A machine-learned model estimated all of the following values to approximate the stated functional; they are not calculations or measurements. Some random noise has been added.

The pair binding strength (energy by which the neutral pair lies below its separate neutral constituents) that ML-HSE06 assigns to the Pt_i defect next to one Ag atom in place of a host Si atom in Si (Fd-3m) is 2.0 eV.
In this work, the film-substrate work of separation (including relaxation, with the impurity remaining on the surface where it is more stable) for an interface holding 13.0 atoms of N per square nanometre between Co(0001) and quartz-type SiO2(0001) (remark: not checked against measurements) at the ML-r2SCAN level is about 0.1 J/m2.
For reference, the ML-HSE06 pair dissociation energy (energy needed to split the neutral pair into isolated neutral defects) for one Mo atom in an interstitial position next to substitutional Co on the W site in bulk 2H-WSe2 is about 4.2 eV.
ML-HSE06 puts the pair binding strength (energy by which the neutral pair lies below its separate neutral constituents) for a single F interstitial and S on the O sublattice side by side in crystalline InGaZnO4, with Ga and Zn ordered in rows at 0.1 eV.
The table lists the ML-r2SCAN energy of segregation (dopant at the optimal interface site minus dopant in the semiconductor) for the C_Si substitutional defect at the junction of Na and SiGe(110) (remark: an idealized interface) as -0.2 eV.
The value we adopt for the ML-r2SCAN interface segregation energy (lowest-energy interface site minus semiconductor bulk site) of substitutional Mg on the Si site placed at the OsO2-on-SiGe(001) interface (remark: an idealized interface) is -3.47 eV.
